compound; symmetry; theory; remark; result
film of orthorhombic TiP2S6(110) on bcc lithium(110); -; ML-r2SCAN+rVV10; this method failed a lab check; work of interfacial separation 1.92 J/m2
InAsP (P content 93.75%)/Cd0.5Mg0.5S0.4375Se0.5625 heterostructure, coherently strained to (110)-oriented GaAs0.375Sb0.625; -; ML-HSE06+SOC; this method failed a lab check; conduction band discontinuity ΔEc (positive if higher in Cd0.5Mg0.5S0.4375Se0.5625) 0.28 eV
triclinic C20H40N4P2; P-1; ML-DFT (r2SCAN); -; static dielectric constant ε0 3.74
Ba0.5Pb0.5Hf0.5Sn0.5O3/BaSn0.5Ge0.5O3 heterostructure, coherently strained to (001)-oriented KTa0.75Nb0.25O3; -; an ML model of a dielectric-dependent hybrid+SOC; this method failed a lab check; valence band discontinuity ΔEv (positive if higher in Ba0.5Pb0.5Hf0.5Sn0.5O3) 0.47 eV